These calculated values have been blurred a little, so none is exact

approximate r2SCAN predicts that In migration by the interstitial mechanism in ZrSiO4 (I41/amd) (zircon-type, charge +3) has a migration barrier (along [0 0 1]) of 0.17 eV.
approximate HSE06 predicts that migration of interstitial iron in Al2O3 (C2/m) (θ-phase, charge +1, unpaired electrons: 3) has a rate-limiting migration barrier (along [0 1 0]) of 0.31 eV.
approximate r2SCAN gives S(i)^-2 in Y2O3 (bixbyite) (remark: In r2SCAN a form with the displaced host atom further from the guest, or the host further rearranged, lies up to 1.1 eV below the lowest compact form) a long-range migration barrier (in all three dimensions) of 1.76 eV.
approximate r2SCAN gives mobile interstitial Li with charge +1 in Ga2O3 (C2/m) (β-phase) a migration barrier (along [0 1 0]) of 0.49 eV.
approximate r2SCAN gives Pt on Ag moving with a neighbouring V_Ag in Ag (Fm-3m) (fcc) a rate-limiting migration barrier (in all three dimensions) of 1.4 eV.
approximate r2SCAN predicts that interstitially diffusing Ge in charge state +4 in bixbyite In2O3 (remark: r2SCAN's barrier changed by -0.67 eV from the smaller supercell to the larger, so it may not be converged in the cell's size) has a migration barrier (in all three dimensions) of 0.88 eV.
approximate r2SCAN gives the C_O-V_O pair carrying total charge 0 in ZnO (wurtzite) a long-range migration barrier (in all three dimensions) of 1.63 eV.
approximate r2SCAN gives the -3 state of Ta on Ti moving with a neighbouring V_Ti in rutile TiO2 an activation energy for migration (along [0 0 1]) of 2.33 eV.
approximate r2SCAN gives N migration by the vacancy mechanism in La2O3 (P-3m1) (hexagonal, on O's site, paired with a vacancy of O, charge +1) an energy barrier for diffusion (excluding formation) (within the (0 0 1) plane) of 1.25 eV.
approximate r2SCAN predicts that vacancy-mediated In_Mg (V_Mg partner) in the -1 charge state in MgO (rock-salt) has a long-range migration barrier (in all three dimensions) of 2.35 eV.
approximate HSE06 predicts that the +2 state of O_N–V_N pair in GaN (wurtzite) (remark: The guest and the vacancy have formal charges of one sign, so they may repel, and be kept together only by the definition) has a migration enthalpy (within the (0 0 1) plane) of 4.35 eV.
approximate r2SCAN predicts that Ni atom at an interstitial site, q = +2 in wurtzite BeO (unpaired electrons: 2) has a migration barrier (within the (0 0 1) plane) of 1.49 eV.
approximate HSE06 gives Zr migration by the interstitial mechanism in BAs (F-43m) (zinc-blende, charge 0) an activation energy for migration (in all three dimensions) of 2.29 eV.
approximate r2SCAN gives interstitial boron diffusion in TaC (Fm-3m) (rock-salt) an activation energy for migration (in all three dimensions) of 1.75 eV.
approximate r2SCAN gives Cu interstitial carrying total charge +1 in rutile GeO2 a kinetic barrier to long-range diffusion (along [0 0 1]) of 0.46 eV.